Estimates, from a fitted model

RT ML-estimated band gap of Li2TeSO6: 4.9 electronvolts
RT ML-estimated bulk modulus of Ta0.96Mo0.04C0.994: 366 GPa
RT ML-estimated static dielectric constant ε_s of Zn0.94Fe0.06O: 5.9
RT ML-estimated formation enthalpy of SrGa2H8: -0.14 eV/atom
RT ML-estimated characteristic Debye temperature of Rh2MnBa2: 146 kelvins
RT ML-estimated band gap of La4Ge9W2N20: 2.7 electronvolts
RT ML-estimated melting point of NiPd2Sn: 1475 K
RT ML-estimated highest zone-centre phonon frequency of Mn3Si2S6 (P-31c): 573 cm⁻¹